# Machine-learning estimates for known or invented materials (not simulated directly)

ML-r²SCAN+rVV10 predicts that Sc40Si5Te12Se8S15 in R-3m has a reflectivity at 450 nm of 28.8 %.
ML-HSE06 + spin-orbit coupling predicts that In0.25Ga0.75As/Al0.1875Ga0.8125As0.0625Sb0.9375 on GaAs0.375P0.625(001) has an estimated energy gap of Al0.1875Ga0.8125As0.0625Sb0.9375 of 0.521 eV.
ML-r²SCAN shifted to the HSE06 gap predicts that Li3Co2SbO6 in C2/m has a refractive index at a wavelength of 589 nm of 1.95.
ML-r²SCAN gives KAu(SeO4)2 in C2/m a Pugh's ductility index (B/G) of 1.76.